Surrogate-model predictions

surrogate r2SCAN+rVV10 predicts that Mo(110) on Al-ended Ti2AlC(0001) (211 MAX structure) (remark: this method has passed no lab check, and failed one on pairs that react) has a work of separation W_sep of 4.54 J/m².

surrogate r2SCAN+rVV10 predicts that a cubic SrTl (110)/tetragonal Pt3Ge (101) junction has a work of separation W_sep of 2.45 J/m².

surrogate r2SCAN+rVV10 predicts that a tetragonal ZrSiSe (001)/tetragonal TiAl3 (001) junction has a work of separation W_sep of 1.36 J/m².

surrogate r2SCAN+rVV10 gives C2/m Nb6C5(110) on Pmc21 ScAlN2(100) [wurtzite (11-20)] (remark: this method failed a lab check: work of separation) a work of separation W_sep of 2.11 J/m².

surrogate r2SCAN+rVV10 gives a rhombohedral Ge4As2Te7 (0001)/trigonal ZrS2 (0001) junction a work of separation W_sep of 0.28 J/m².

surrogate r2SCAN+rVV10 gives a tetragonal Ta4N5 (001)/tetragonal TaTe4 (100) junction a work of separation W_sep of 1.16 J/m².

surrogate r2SCAN+rVV10 gives P4/mbm Ta3B2(100) on Pbcn W2C(010) a work of separation W_sep of 5.46 J/m².

surrogate r2SCAN+rVV10 gives a hexagonal TaB2 (10-12)/cubic GaSb (110) junction (remark: this method failed a lab check: work of separation) a work of separation W_sep of 1.81 J/m².

surrogate r2SCAN+rVV10 gives a face-centered cubic Pt (111)/tetragonal TiAl3 (112) junction a work of separation W_sep of 5.49 J/m².

surrogate r2SCAN+rVV10 gives P-31m Ta2N(0001) on P63/mmc Ti2AlC(0001) a work of separation W_sep of 6.37 J/m².

surrogate r2SCAN+rVV10 gives Ir (001) on an Al-terminated Ta2AlC (0001) (211 MAX structure) substrate (remark: this method has passed no lab check, and failed one on pairs that react) a work of separation W_sep of 5.86 J/m².

surrogate r2SCAN+rVV10 gives Fm-3m NbN(100) on P42/mnm GeO2(101) (remark: this method failed a lab check: work of separation) a work of separation W_sep of 2.48 J/m².